A machine-learned model estimated all of the following values to approximate the stated functional; they are not calculations or measurements. Some random noise has been added.

With surrogate r2SCAN+rVV10, the relaxed adhesion energy (work per area to split the interface, minimized over which surface keeps the impurity) for the Ru(0001)-on-TaN(10-10) (tungsten carbide structure) interface carrying Ti at an areal density of 4.7 nm^-2 (remark: this method has passed no lab check, and failed one on pairs that react) is 3.5 J m-2.
For the relaxed interfacial work of separation for the Cr(110)/Pd2Si(11-21) (Fe2P structure) interface after the addition of an amount of C equivalent to 0.50 ML (remark: this method has passed no lab check, and failed one on pairs that react), the surrogate r2SCAN+rVV10 value is 2.2 J m-2.
Q: What is the surrogate r2SCAN relaxed interfacial work of separation for In(101) on CeO2(111) (fluorite structure) with 4.5 atoms/nm² of B between them (remark: not checked against measurements)? A: about 0.9 J m-2.
Surrogate r2SCAN predicts the work of separation (relaxed, with the impurity staying on whichever surface gives the lower energy) for the Co(0001)/AlN(10-10) (wurtzite structure) interface after the addition of S at 4.9 atoms per nm² (remark: not checked against measurements) to be 0.9 J m-2.
The work of separation obtained with surrogate r2SCAN+rVV10 for Ca(111) bonded to TiSi(210) (FeB structure) with Si at an areal density of 4.1 nm^-2 in between (remark: this method has passed no lab check, and failed one on pairs that react) is about 1.69 J m-2.
The value we adopt for the surrogate r2SCAN+rVV10 relaxed work of separation of La2O3(0001) (A-type sesquioxide structure) covered first with a sheet density of 5.6e14 Al atoms per cm² and then with Ir(111) (remark: this method failed a lab check: a work of adhesion's change between two substrates) is 2.12 J m-2.
Note on the Sn(100)-on-Ti-terminated Ti5Si3(0001) (Mn5Si3 structure) interface carrying F at 1/3 monolayer coverage (remark: this method has passed no lab check, and failed one on pairs that react): interfacial work of separation with surrogate r2SCAN+rVV10 is about 1.73 J m-2.
Density functional theory with surrogate r2SCAN puts the work of separation for the Cu(001)/V-terminated V2AlC(0001) (211 MAX structure) interface after the addition of 11.9 atoms/nm² of S (remark: not checked against measurements) at 1.17 J m-2.
[surrogate r2SCAN+rVV10] The interfacial work of separation (both surfaces relaxed, impurity retained by the one that binds it more strongly) for the Pb(001)/RuSi(110) (caesium chloride structure) boundary decorated with B at 11.1 atoms per nm² (remark: this method has passed no lab check, and failed one on pairs that react) is 1.1 J m-2.
If you need the relaxed work of adhesion for TiB(210) (FeB structure) coated with Ti(0001), with 1/3 ML of Cl at the boundary (remark: this method has passed no lab check, and failed one on pairs that react), surrogate r2SCAN+rVV10 gives 2.2 J m-2.
Applied to the CoAl(110)/TiC(001) (rock salt structure) junction incorporating 1.8 P atoms per square nanometre (remark: not checked against measurements), surrogate r2SCAN gives the work of separation (relaxed, with the impurity staying on whichever surface gives the lower energy) as about 1.9 J m-2.
If surrogate r2SCAN+rVV10 is used for Fe(110) on MoB(112) (α-MoB structure) with 6.9 atoms/nm² of Mn trapped beneath the film (remark: this method has passed no lab check, and failed one on pairs that react), the resulting impurity-modified work of separation is 5.2 J m-2.
In surrogate r2SCAN+rVV10, the relaxed separation energy per unit area associated with Cu(111) deposited over B impurities at 6.6e14 cm⁻² on B-terminated ZrB2(0001) (aluminium diboride structure) (remark: this method has passed no lab check, and failed one on pairs that react) is 3.1 J m-2.
The surrogate r2SCAN value of the relaxed work of separation (impurity left on the energetically preferred surface) for an interface holding 10.2 C atoms per square nanometre between TiN(001) and TiB(210) (FeB structure) (remark: not checked against measurements) is 0.4 J m-2.
